Crystal	Space group	Case	Theory	Remark	Result
Si0.25Ge0.71875Sn0.03125/Ge interface grown on Ge(001)	-	-	ML-HSE06+SOC	this method failed a lab check	electron barrier from the first layer into the second 0.0 eV
CuV2O6	P2/c	(100) surface	an ML model of the study of adsorption in HSE06+D4 (starting from r2SCAN+rVV10's structures)	-	adsorption energy of H2O by HSE06+D4 -0.6 eV
V6Mo8P8O57	P42/mmc, tetragonal	-	ML-r2SCAN+U	-	mean electron mass 11 m_e
ZnNi2Ge3As6	I-42d, tetragonal	neutral zinc monovacancy, Zn-rich chemical potentials	ML-r2SCAN+rVV10	-	defect formation energy 1.9 eV
GeO2/SiO2-doped HfO2 glass (10 mol% GeO2 and 4 mol% SiO2)	-	-	ML-r2SCAN	a learned potential made the glass	static dielectric constant 17
Si2H3KS3	P21/c, monoclinic	-	ML-r2SCAN+rVV10	-	bulk modulus 13 GPa
Li3HfF7	Cm	interstitial Li, in the growth that favours it most	ML-r2SCAN with HSE06 band edges	further charges may be stable	formation energy with Fermi level in mid gap -1.8 eV
BaLa3Y2ScZrO12	P21, monoclinic	(30-2)-oriented surface	ML-r2SCAN	-	surface energy 1.2 J/m2
monolayer ZrSe2 in contact with Mg (10-10)	-	-	ML-r2SCAN+rVV10	-	unrelaxed work of separation 0.8 J/m²
SiO2-SrO-P2O5 glass (molar ratio 72.5:23.8:3.6)	-	-	ML-r2SCAN+rVV10	a learned potential made the glass	density 2.9 g/cm³
NaTlW2O8	P2/c	-	ML-HSE06	-	estimated band gap 4.0 eV
La2CoRu2	Immm	(013) surface	ML-RPBE	-	adsorption energy of OOH by RPBE 1.8 eV